Rough figures, taken from calculations and perturbed at random

| Formula | Space group | Case | Method | Remark | Result |
|---|---|---|---|---|---|
| cubic Y2O3 | Ia-3 | Hf on Y's site next to interstitial O | approximate HSE06 | - | pair binding energy (energy cost of separating the pair) for (Hf(Y)-O(i))[2+] formed from Hf(Y)[1+] + O(i)[1+] 0.11 eV |
| CuAu-type InGaAs2 | - | complex of a missing In atom and Te replacing As, atomically ordered alloy | approximate HSE06 | v_In can rearrange into a lower defect | pair binding energy (energy cost of separating the pair) for (Te(As)-V(In))[1-] formed from Te(As)[1+] + V(In)[2-] 1.12 eV |
| bixbyite In2O3 | Ia-3 | Al on In's site next to Hf on In's site | approximate HSE06 | - | pair binding energy (energy cost of separating the pair) for n-type limit, EF = Ec 0.13 eV |
| rutile SnO2 | - | complex of a H interstitial defect and Ga replacing Sn | approximate HSE06 | - | pair binding energy (energy cost of separating the pair) for n-type limit, EF = Ec 0.67 eV |
| ZnTe | - | complex of a missing Te atom and Al replacing Zn | approximate HSE06 | Al_Zn–v_Te can rearrange into a lower defect; v_Te can rearrange into a lower defect | pair binding energy (energy cost of separating the pair) for p-type limit, EF = Ev -1.49 eV |
| low quartz (SiO2) | - | complex of Ge replacing Si and C replacing Si | approximate HSE06 | - | (1+/0) defect level above the top of the valence band 0.88 eV |
| Si | - | complex of a substitutional S atom and a substitutional Pt atom | approximate HSE06 | - | (1+/0) defect level above the top of the valence band 0.76 eV |
| 2H-WS2 | - | complex of a missing W atom and O replacing S | approximate HSE06 | - | pair binding energy (energy cost of separating the pair) for (O(S)-V(W))[1-] formed from O(S)[0] + V(W)[1-] 0.8 eV |
| wurtzite AlN | P63mc | Be on Al's site next to Ge on Al's site | approximate HSE06 | - | pair binding energy (energy cost of separating the pair) for neutral defects 5.02 eV |
| cuprite (Cu2O) | - | complex of N replacing O and Mg replacing Cu | approximate HSE06 | Mg_Cu–N_O(+1) has rearranged away from the named sites | pair binding energy (energy cost of separating the pair) for (Mg(Cu)-N(O))[1+] formed from Mg(Cu)[1+] + N(O)[0] 0.77 eV |
| polar orthorhombic HfO2 | Pca2_1 | migration of the Zr interstitial, q=+4 | approximate HSE06 | r2SCAN's barrier changed by +0.48 eV from the smaller supercell to the larger, so it may not be converged in the cell's size | migration energy barrier along the [0 0 1] direction 2.7 eV |
| anatase (TiO2) | - | complex of F replacing O and Al replacing Ti | approximate HSE06 | - | pair binding energy (energy cost of separating the pair) for EF = Ev + Eg/2 0.08 eV |
| InP | - | complex of Mg replacing In and Be replacing In | approximate HSE06 | - | (0/2-) defect level below the bottom of the conduction band 1.32 eV |
| h-BN | P63/mmc | Si on B's site next to Si on B's site | approximate HSE06 | - | pair binding energy (energy cost of separating the pair) for neutral defects 1.24 eV |
| alpha-Al2O3 | - | complex of a H interstitial defect and a missing O atom | approximate HSE06 | the atom fills the vacancy | pair binding energy (energy cost of separating the pair) for EF = Ev + Eg/2 3.19 eV |
| bcc Ta | Im-3m | migration of the H interstitial | approximate r²SCAN | - | barrier to long-range migration in three dimensions 0.22 eV |